Estimated by a model fitted to DFT

4H-SiC, single Bi atom replacing Si as a nearest neighbour of N substituting for C by surrogate HSE06 -> stabilization energy of the pair in Bi_Si(+1) + N_C(+1) → Bi_Si–N_C(+2) -0.47 eV
diamond, Be-on-C substitution with Be at a site normally held by C as its nearest neighbour by ML-predicted HSE06 -> binding energy in the neutral charge state 4.23 eV
corundum (Al2O3), Sn_Al substitution beside a Mg atom occupying an Al site by ML-HSE06 -> pair binding energy for a Fermi level at mid-gap 0.57 eV
monoclinic ZrO2, nearest-neighbour pair of Ga on the O sublattice and an extra Mn atom between lattice sites by surrogate HSE06 -> binding energy for Ga_O(0) + Mn_i(+1) → Ga_O–Mn_i(+1) 1.29 eV